Estimates from a network trained on simulations for possibly hypothetical materials

an ML model of a dielectric-dependent hybrid+SOC gives β-Al1.25In0.5Ga0.25O3/β-Al0.5Ga1.5O3 on β-Al1.25In0.25Ga0.5O3(001) (remark: this method failed a lab check) an electron barrier from the first layer into the second of 0.00 eV.

an ML model of a dielectric-dependent hybrid+SOC predicts that the junction between LaAl0.25Lu0.75O3 and SrHfO3 on SrSnO3(001) (remark: this method failed a lab check) has an electron barrier from the first layer into the second of -0.92 eV.

an ML model of a dielectric-dependent hybrid+SOC predicts that the junction between Sr0.5Pb0.5Zr0.25Ti0.75O3 and KTaO3 on NaTa0.25Sb0.75O3(001) (remark: this method failed a lab check) has an electron barrier from the first layer into the second of -0.05 eV.

an ML model of a dielectric-dependent hybrid+SOC predicts that the junction between β-Al1.5In0.5O3 and β-Ga2O3 on β-In0.25Ga1.75O3(010) (remark: this method failed a lab check) has an electron barrier from the first layer into the second of -0.85 eV.

an ML model of a dielectric-dependent hybrid+SOC predicts that SrZr0.25Hf0.75O3/SrHfO3 on SrTiO3(001) (remark: this method failed a lab check) has an electron barrier from the first layer into the second of 0.13 eV.

an ML model of a dielectric-dependent hybrid+SOC gives the junction between LaGa0.5Lu0.5O3 and Ba0.5Pb0.5ZrO3 on La0.5Bi0.5In0.5Y0.5O3(001) (remark: this method failed a lab check) an electron barrier from the first layer into the second of -1.84 eV.

an ML model of a dielectric-dependent hybrid+SOC gives the junction between BaTiO3 and PbTiO3 on Sr0.5Pb0.5Zr0.25Sn0.75O3(001) (remark: this method failed a lab check) an electron barrier from the first layer into the second of 0.04 eV.

an ML model of a dielectric-dependent hybrid+SOC gives the junction between La0.5Y0.5Al0.25Sc0.75O3 and KTaO3 on SrSnO3(001) (remark: this method failed a lab check) an electron barrier from the first layer into the second of -2.57 eV.

an ML model of a dielectric-dependent hybrid+SOC predicts that SrTiO3/CaSnO3 on BaSnO3(001) (remark: this method failed a lab check) has an electron barrier from the first layer into the second of 0.07 eV.

an ML model of a dielectric-dependent hybrid+SOC predicts that β-Al0.75Ga1.25O3/β-Al1.5Ga0.5O3 on β-Al1.25Ga0.75O3(001) (remark: this method failed a lab check) has an electron barrier from the first layer into the second of 0.71 eV.

an ML model of a dielectric-dependent hybrid+SOC gives the junction between La0.5Bi0.5Ga0.75In0.25O3 and LaGaO3 on Sr0.5Pb0.5Hf0.5Ti0.5O3(001) (remark: this method failed a lab check) an electron barrier from the first layer into the second of 0.89 eV.

an ML model of a dielectric-dependent hybrid+SOC predicts that the junction between SrZr0.75Sn0.25O3 and Sr0.5Pb0.5Zr0.25Sn0.75O3 on SrZr0.75Sn0.25O3(001) (remark: this method failed a lab check) has an electron barrier from the first layer into the second of -0.95 eV.